Surrogate-model predictions

surrogate r2SCAN+rVV10 predicts that Mo2C (010) (Pbcn) grown on RbAlF4 (100) (P4/mbm) (remark: this method failed a lab check: work of separation) has a work of separation of 0.87 J/m². surrogate r2SCAN+rVV10 gives P6/mmm YCu5(11-21) on Pnma IrSi(101) a work of separation of 3.18 J/m².